{"formula": "amorphous Nb95S5 oxide", "xc": "ML-r2SCAN", "remark": "a learned potential made the glass", "low-frequency dielectric constant": 23.6}
{"formula": "intermetallic Sc3PtRh4", "sg": "P4/mmm, tetragonal", "xc": "ML-r2SCAN", "shear modulus μ [GPa]": 65}
{"formula": "SrNiO2", "sg": "Cmcm", "case": "Sr migration by the vacancy mechanism, charge: 2, path: the easiest", "xc": "ML-r2SCAN+U on a learned potential's paths", "barrier height for migration [eV]": 1.49}
{"formula": "Bi(0001) on Li3PO4(110) (lithiophosphate structure)", "xc": "ML-r2SCAN+rVV10 with HSE06 band edges", "electron injection barrier [eV]": 5.10}
{"formula": "TaMo", "sg": "R-3m", "xc": "ML-r2SCAN", "room-temperature resistivity [μΩ-cm]": 7.6}
{"formula": "Ta3SiTe6", "sg": "Pnma, orthorhombic", "xc": "ML-r2SCAN", "estimated band-gap energy [eV]": 0.00}
{"formula": "CaPb2SnSe4 (calcium lead tin selenide)", "sg": "Cm, monoclinic", "xc": "ML-r2SCAN+rVV10", "formation energy per atom [eV atom⁻¹]": -0.98}
{"formula": "non-crystalline gallium silicon tin tungsten oxide (Si/(Ga+Si+Sn+W) = 0.3, Sn/(Ga+Si+Sn+W) = 0.15, W/(Ga+Si+Sn+W) = 0.11)", "xc": "ML-r2SCAN+rVV10", "remark": "a learned potential made the glass", "formation energy per atom (E_form) [eV atom⁻¹]": -2.24}
{"formula": "Ba2Ni2FeN2 (barium nickel iron nitride)", "sg": "Cmce, orthorhombic", "case": "neutral V(N) defect, N-rich limit", "xc": "ML-r2SCAN", "defect formation enthalpy ΔH_f [eV]": 2.92}
{"formula": "HfTiO4", "sg": "P-1", "xc": "ML-HSE06", "electronic dielectric constant": 4.78}
{"formula": "non-crystalline Se-Te-Ge-As (23 at.% Te, 21 at.% Ge and 6 at.% As, balance Se)", "xc": "ML-r2SCAN+rVV10", "remark": "a learned potential made the glass", "Young's modulus [GPa]": 15.6}
{"formula": "amorphous Si97Ta3 oxide", "xc": "an ML model of a learned potential", "density [g/cm³]": 2.34}